Estimated by a model fitted to DFT

cubic Y2O3 (space group Ia-3, No. 206), Ti_{Y}–In_{Y} pair by estimated HSE06 -> binding energy E_b (In_{Y} (q = 0) + Ti_{Y} (q = +1) → (In_{Y}-Ti_{Y}) (q = +1), isolated defects minus complex) 0.22 eV
wurtzite ZnO, K_{i}–V_{Zn} pair by estimated HSE06 -> binding energy E_b (V_{Zn} (q = -1) + K_{i} (q = +1) → (V_{Zn}-K_{i}) (q = 0), isolated defects minus complex) 1.83 eV
α-Al2O3, Zn_{Al}–Fe_{Al} pair by ML-HSE06 (remark: shallow levels aren't counted) -> trap level E_t − E_v (−2/−3) 7.93 eV
InGaZnO4 (space group P2/m), Ag on Ga's site next to interstitial F, an ordered alloy by ML-HSE06 -> binding energy E_b (Ag_{Ga} (q = 0) + F_{i} (q = 0) → (Ag_{Ga}-F_{i}) (q = 0), isolated defects minus complex) 0.97 eV
2H-AlN, Co_{i}–Sn_{Al} pair by ML-HSE06 (remark: shallow levels aren't counted) -> trap level E_t − E_v (+1/0) 3.59 eV
diamond-cubic Ge (space group Fd-3m, No. 227), Na_{i}–V_{Ge} pair by ML-HSE06 (remark: shallow levels aren't counted) -> trap level E_t − E_v (−1/−2) 0.3 eV
zircon-type HfSiO4, V_{Hf}–Zn_{Si} pair by ML-estimated HSE06 -> binding energy E_b (Fermi level in the middle of the gap, isolated defects minus complex) -2.01 eV
Si-I, Mn_{i}–Zn_{Si} pair by ML-HSE06 -> binding energy E_b (neutral defects, isolated defects minus complex) 2.65 eV
monoclinic HfO2, W_{Hf}–B_{Hf} pair by surrogate HSE06 -> binding energy E_b (B_{Hf} (q = -1) + W_{Hf} (q = +2) → (B_{Hf}-W_{Hf}) (q = +1), isolated defects minus complex) 1.11 eV
zinc-blende SiGe (space group F-43m), K on Si's site next to interstitial O, an ordered alloy by estimated HSE06 -> binding energy E_b (Fermi level at the valence band maximum, isolated defects minus complex) 0.76 eV
4H-SiC (space group P63mc, No. 186), Mg_{Si}–Cu_{C} pair by ML-predicted HSE06 (remark: shallow levels aren't counted) -> trap depth E_c − E_t (−1/−2) 1.19 eV
HfZrO4 (space group Pc, No. 7), N_{i}–B_{Hf} pair, chemically ordered alloy by surrogate HSE06 -> binding energy E_b (B_{Hf} (q = -1) + N_{i} (q = 0) → (B_{Hf}-N_{i}) (q = -1), isolated defects minus complex) 1.31 eV
CuAu-I ordered InGaAs2 (space group P-4m2, No. 115), Mn_{In}–Cd_{Ga} pair, chemically ordered alloy by ML-estimated HSE06 (remark: shallow levels aren't counted) -> trap level E_t − E_v (0/−1) 0.05 eV
wurtzite GaN (space group P63mc, No. 186), Si_{Ga}–Ag_{Ga} pair by surrogate HSE06 -> binding energy E_b (neutral defects, isolated defects minus complex) 3.03 eV
Si2N2O (space group Cmc21), Cd on Si's site next to P on O's site by ML-estimated HSE06 -> binding energy E_b (Cd_{Si} (q = 0) + P_{O} (q = 0) → (Cd_{Si}-P_{O}) (q = 0), isolated defects minus complex) 2.89 eV
cubic GaAs, Zn_{Ga}–Mo_{Ga} pair by ML-HSE06 (remark: shallow levels aren't counted) -> trap level E_t − E_v (0/−1) 1.02 eV
alpha-quartz SiO2 (space group P3221), Mg on Si's site next to Se on O's site by surrogate HSE06 (remark: shallow levels aren't counted) -> trap level E_t − E_v (+3/+2) 0.96 eV
2H-MoS2 (space group P63/mmc), Sn on Mo's site next to Te on S's site by ML-estimated HSE06 -> binding energy E_b (Sn_{Mo} (q = 0) + Te_{S} (q = 0) → (Sn_{Mo}-Te_{S}) (q = 0), isolated defects minus complex) 0.1 eV
TiO2 (space group I41/amd, No. 141), diffusion of interstitial nickel, anatase, q=+4 by ML-predicted r2SCAN -> migration barrier 1.13 eV
m-ZrO2, Se_{O}–Al_{Zr} pair by ML-predicted HSE06 (remark: shallow levels aren't counted) -> trap level E_t − E_v (+5/+3) 0.64 eV
ceria (CeO2) (space group Fm-3m), Ge on Ce's site next to interstitial Na by ML-estimated HSE06 (remark: shallow levels aren't counted) -> trap level E_t − E_v (+1/−1) 2.94 eV
α-CaF2, O_{F}–C_{Ca} pair by ML-estimated HSE06 -> binding energy E_b (Fermi level at the conduction band minimum, isolated defects minus complex) -0.53 eV
zinc blende ZnSe, As_{Se}–Al_{Zn} pair by estimated HSE06 -> binding energy E_b (Al_{Zn} (q = +1) + As_{Se} (q = -1) → (Al_{Zn}-As_{Se}) (q = 0), isolated defects minus complex) 0.77 eV
cuprite (Cu2O), Be_{Cu}–Al_{Cu} pair by ML-HSE06 -> binding energy E_b (Fermi level at the valence band maximum, isolated defects minus complex) -2.09 eV
C (space group Fd-3m), Br on C's site next to interstitial F by estimated HSE06 -> binding energy E_b (Br_{C} (q = -1) + F_{i} (q = -1) → (Br_{C}-F_{i}) (q = -2), isolated defects minus complex) 0.19 eV
bixbyite In2O3, Li_{i}–Y_{In} pair by ML-estimated HSE06 -> binding energy E_b (Y_{In} (q = 0) + Li_{i} (q = +1) → (Y_{In}-Li_{i}) (q = +1), isolated defects minus complex) 0.01 eV
WSe2 (space group P63/mmc), Zr migration by the interstitial mechanism, bulk 2H, charge +4 by estimated HSE06 -> migration barrier 1.58 eV
CdTe (space group F-43m, No. 216), diffusion of interstitial tantalum, zinc-blende, q=+3 by ML-predicted HSE06 -> migration barrier 1.38 eV
BeO (space group P63mc, No. 186), diffusion of interstitial tantalum, wurtzite, q=0 by ML-HSE06 -> migration barrier 1.81 eV
Si3N4 (space group P63/m, No. 176), diffusion of interstitial boron, β-phase, q=0 by ML-r2SCAN -> migration barrier 1.04 eV
YF3 (space group Pnma, No. 62), diffusion of interstitial boron, orthorhombic, q=-1 by estimated r2SCAN -> migration barrier 1.06 eV
tetragonal rutile SnO2, Co_{i}–P_{Sn} pair by surrogate HSE06 (remark: shallow levels aren't counted) -> trap depth E_c − E_t (+3/+2) 1.08 eV